Estimates for ideal, clean interfaces

[ML-predicted r2SCAN+rVV10] YMg(110) (Pm-3m) on a Pt3Si(110) (C2/m) substrate: ideal work of separation (W_sep) = 3.8 J m-2
[ML-predicted r2SCAN+rVV10] AlInP2(100) (P-4m2) [zincblende (110)] on a lithium nitride (10-10) (P6/mmm) substrate: ideal work of separation (W_sep) = 1.5 J m-2
[ML-predicted r2SCAN+rVV10] Fd-3m CoAl2O4(100) on F-43m AlAs(100): ideal work of separation (W_sep) = 2.9 J m-2
[ML-predicted r2SCAN+rVV10] trinickel phosphide (110) (I-4) on a KSmS2(10-14) (R-3m) substrate (remark: this method failed a lab check: work of separation): ideal work of separation (W_sep) = 1 J m-2
[ML-predicted r2SCAN+rVV10] ScAlN2(100) (Pmc21) [wurtzite (11-20)] on a NiSi3P4(101) (I-42m) substrate: ideal work of separation (W_sep) = 1.6 J m-2
[ML-predicted r2SCAN+rVV10] TaNi2(110) (I4/mmm) on an iron(100) (Im-3m) substrate: ideal work of separation (W_sep) = 4.4 J m-2
[ML-predicted r2SCAN+rVV10] hafnium(0001) (P63/mmc) on a chromium aluminum carbide (0001) (P63/mmc) substrate: ideal work of separation (W_sep) = 4.9 J m-2
[ML-predicted r2SCAN+rVV10] VIr3(110) (Pm-3m) on a cobalt disilicide (110) (Fm-3m) substrate: ideal work of separation (W_sep) = 5.1 J m-2
[ML-predicted r2SCAN+rVV10] NaScO2(10-14) (R-3m) on a silver molybdate (110) (Fd-3m) substrate: ideal work of separation (W_sep) = 0.8 J m-2
[ML-predicted r2SCAN+rVV10] gadolinium antimonide (100) (Fm-3m) on a cadmium metaarsenate (10-12) (P-31m) substrate (remark: this method failed a lab check: work of separation): ideal work of separation (W_sep) = 1.9 J m-2
[ML-predicted r2SCAN+rVV10] InGaO3(0001) (P63/mmc) on a ScAlN2(100) (Pmc21) [wurtzite (11-20)] substrate: ideal work of separation (W_sep) = 2.9 J m-2
[ML-predicted r2SCAN+rVV10] germanium telluride (110) (Fm-3m) on a silver indium selenide (103) (I-42d) substrate: ideal work of separation (W_sep) = 0.5 J m-2
[ML-predicted r2SCAN+rVV10] lanthanum monotelluride (100) (Fm-3m) on a Zr3GeO8(001) (I-42m) substrate (remark: this method failed a lab check: work of separation): ideal work of separation (W_sep) = 1.6 J m-2
[ML-predicted r2SCAN+rVV10] Fd-3m SrPd2(111) on P63mc AlN(11-20) (remark: this method failed a lab check: work of separation): ideal work of separation (W_sep) = 1.6 J m-2
[ML-predicted r2SCAN+rVV10] cobalt aluminide (110)/Mo-terminated strontium molybdate(IV) (001) interface (remark: this method has passed no lab check, and failed one on pairs that react): separation work = 2.2 J m-2
[ML-predicted r2SCAN+rVV10] Ir2Si(100) (Pnma) on an Y4C5(100) (Pbam) substrate: ideal work of separation (W_sep) = 3 J m-2
[ML-predicted r2SCAN+rVV10] Pm-3m HfRu(110) on P63/mcm Hf5Al3N(10-10): ideal work of separation (W_sep) = 4.5 J m-2
[ML-predicted r2SCAN+rVV10] hafnium oxide (10-1) (P21/c) on a RbHoS2(0001) (R-3m) substrate: ideal work of separation (W_sep) = 0.3 J m-2
[ML-predicted r2SCAN+rVV10] zinc oxide (11-20) (P63mc) on a thulium oxyiodide (001) (P4/nmm) substrate: ideal work of separation (W_sep) = 0.5 J m-2
[ML-predicted r2SCAN+rVV10] dihafnium silicide (101) (I4/mcm) on a PtTe(0001) (R-3m) substrate: ideal work of separation (W_sep) = 1.8 J m-2
[ML-predicted r2SCAN+rVV10] iron rhodium (100) (Pm-3m) on a Zr3Si(100) (P42/n) substrate: ideal work of separation (W_sep) = 3.7 J m-2
[ML-predicted r2SCAN+rVV10] lead(111)/palladium silicide (11−21) interface (remark: this method has passed no lab check, and failed one on pairs that react): separation work = 1.6 J m-2
[ML-predicted r2SCAN+rVV10] titanium aluminide (001) (P4/mmm) on a barium molybdate (101) (I41/a) substrate (remark: this method failed a lab check: work of separation): ideal work of separation (W_sep) = 1.8 J m-2
[ML-predicted r2SCAN+rVV10] Ti3InN(111) (Pm-3m) on a ThRh3(111) (Pm-3m) substrate: ideal work of separation (W_sep) = 4.5 J m-2